Learned estimates of DFT results for possibly hypothetical materials (not calculations).

With ML-r2SCAN, we obtain for the (01-12) surface of CuHfO3 (R32) a valence band maximum below the vacuum level of 5.65 eV.